1. monoclinic LaRbTeSe (space group P2₁/c): ML-r²SCAN+rVV10 and r²SCAN vibrational frequency with the highest IR intensity 126 cm-1
2. GdNiAl2 (space group Cmcm): ML-DFT-r2SCAN d ln M/d ln V 0.07
3. triclinic C₄H₃Cl₄O₄Rb (space group P1̄): ML-r²SCAN+rVV10 shifted to the HSE06 gap optical birefringence (λ → ∞) 0.114
4. Zn4Cr3NiC4 (space group C2/m): ML-DFT-r2SCAN lightness in the CIE L*a*b* color space 75.7